Learned estimates of DFT results for known or invented materials:

We ran ML-r2SCAN+rVV10 with HSE06 band edges on a film of P-3m1 PtSe2(0001) on P42/mnm SnO2(101) (remark: this method failed a lab check) and found that its Ec − EF at the interface is 0.1 eV.
We ran ML-r2SCAN+rVV10 with HSE06 band edges on P-6m2 WN(0001) on Fd-3m ZnGa2O4(100) (remark: this method failed a lab check) and found that its Ec − EF at the interface is 0.6 eV.